Estimates for ideal, clean interfaces

compound & functional & remark & work of separation [J/m2] \\
\hline
cubic SrTl(110)/trigonal Nd$_2$O$_2$Se(0001) interface & ML-r2SCAN+rVV10 & this method failed a lab check: work of separation & 0.77 \\
Pnma SrRuO3(010) on Im-3m Li(100) & ML-r2SCAN+rVV10 & - & 3.19 \\
cubic ScRh$_3$(111)/cubic PrHg(110) interface & ML-r2SCAN+rVV10 & - & 3.03 \\
cubic Rb$_3$AuO(110)/tetragonal BaO$_2$(001) interface & ML-r2SCAN+rVV10 & - & 0.51 \\
interface between Ni(111) and OsO$_2$(110) & ML-r2SCAN+rVV10 & this method has passed no lab check, and failed one on pairs that react & 2.48 \\
P63/mcm Zr5Ge3(0001) on P63/mmc BaAgP(0001) & ML-r2SCAN+rVV10 & this method failed a lab check: work of separation & 1.93 \\
cubic TiRu(100)/hexagonal Ti$_2$AlN(0001) interface & ML-r2SCAN+rVV10 & - & 5.35 \\
cubic V$_3$Ge(111)/W(110) (Im-3m) interface & ML-r2SCAN+rVV10 & - & 5.03 \\
interface between Nb(110) and LaGaO$_3$(100) & ML-r2SCAN+rVV10 & this method failed a lab check: a work of adhesion's change between two substrates & 2.63 \\
hexagonal MgB$_2$(10-11)/rhombohedral Sb(0001) interface & ML-r2SCAN+rVV10 & - & 0.85 \\
F-43m GaAs(111)B on R-3m CdCl2(0001) & ML-r2SCAN+rVV10 & - & 0.22 \\
cubic TiW(111) [bcc (111)]/cubic LaSn$_3$(111) interface & ML-r2SCAN+rVV10 & - & 2.59 \\
rhombohedral NaBiO$_3$(0001)/monoclinic ScAl$_3$N$_4$(010) [wurtzite (11-20)] interface & ML-r2SCAN+rVV10 & - & 1.19 \\
tetragonal TiGa$_3$(001)/orthorhombic V$_3$B$_4$(001) interface & ML-r2SCAN+rVV10 & - & 4.38 \\
Fm-3m LiF(100) on Pbam Bi2Al4O9(001) & ML-r2SCAN+rVV10 & - & 0.26 \\
cubic MgAl$_2$O$_4$(100)/orthorhombic CoAsS(100) interface & ML-r2SCAN+rVV10 & - & 1.54 \\
hexagonal MoC(10-10)/tetragonal CuAlTe$_2$(110) interface & ML-r2SCAN+rVV10 & this method failed a lab check: work of separation & 1.47 \\
cubic TbMg(100)/tetragonal MoB(001) interface & ML-r2SCAN+rVV10 & - & 3.36 \\
interface between Ce(111) and YF$_3$(111) & ML-r2SCAN+rVV10 & this method failed a lab check: a work of adhesion's change between two substrates & 1.09 \\
I4/mmm Cs2HgO2(001) on Pm-3m KHgF3(100) & ML-r2SCAN+rVV10 & - & 1.25 \\
hexagonal Nb$_2$GaC(10-10)/rhombohedral Y$_2$C(0001) interface & ML-r2SCAN+rVV10 & - & 1.82 \\
cubic Rb$_2$S(111)/orthorhombic Si$_2$N$_2$O(100) interface & ML-r2SCAN+rVV10 & - & 0.8 \\
rhombohedral LiPb(01-12)/trigonal SiO$_2$(01-11) interface & ML-r2SCAN+rVV10 & this method failed a lab check: work of separation & 1.49 \\
orthorhombic ScSi(111)/hexagonal TiB$_2$(0001) interface & ML-r2SCAN+rVV10 & - & 3.91 \\
interface between Ce(001) and NbO(110) & ML-r2SCAN+rVV10 & this method has passed no lab check, and failed one on pairs that react & 3.38 \\
cubic TmAu(110)/cubic CoSi(110) interface & ML-r2SCAN+rVV10 & - & 2.89 \\
Fm-3m Ir(110) on Pbcn FeAl3Si2(001) & ML-r2SCAN+rVV10 & - & 5.67 \\
cubic Nb$_3$Sn(111)/hexagonal Ti(0001) interface & ML-r2SCAN+rVV10 & - & 4.07 \\
P63/mmc Hf(10-11) on Pm-3m TmAu(110) & ML-r2SCAN+rVV10 & - & 2.88 \\
hexagonal LaGa$_2$(10-12)/tetragonal RbN$_3$(001) interface & ML-r2SCAN+rVV10 & this method failed a lab check: work of separation & 0.77 \\
trigonal Ta$_2$C(0001)/trigonal CaZn$_2$P$_2$(0001) interface & ML-r2SCAN+rVV10 & this method failed a lab check: work of separation & 2.62 \\
Pm-3m TiRu(110) on Pmmn Cu3Al(001) & ML-r2SCAN+rVV10 & - & 3.76 \\